NpO; ML-estimated formation enthalpy; -2.63 eV per atom